Values estimated by a neural network for possibly hypothetical materials

crystal & symmetry & system & functional & enthalpy of solution from the pure element [eV] \\
\hline
body-centered cubic elemental gallium & Im-3m, No. 229 & Co as a dilute alloying solute & ML-r2SCAN & 0.11 \\
Bi & R-3m & dilute Pd solute & ML-r2SCAN+rVV10 & 0.66 \\